Estimated by a model fitted to DFT

fluorite-type NiSi2, vacancy-assisted W on Si sites (with V_Si); ML-predicted r2SCAN; migration barrier: 1.92 eV
Sc2O3 (space group Ia-3), substitutional Cd on the Sc sublattice diffusing with a Sc vacancy with charge -4, bixbyite; estimated HSE06; migration barrier: 2.35 eV